These calculated values have been blurred a little, so none is exact

Task: estimate the approximate HSE06 result for Y on Hf's site next to a vacancy of O in HfO2 (space group Pca21).
Answer: transition level (1−/3−) above E_v 5.6 eV